Output of a DFT surrogate for materials that may not exist (not first-principles results).

Crystal & Symmetry & Theory & Theoretical maximum power conversion efficiency of a 0.5 μm thick solar cell from direct absorption [%] \\
\hline
Ba$_2$CaAc$_5$CuSeS$_{10}$ & Pmc2$_1$, No. 26 & ML-r2SCAN+rVV10 shifted to the HSE06 gap & 10.2 \\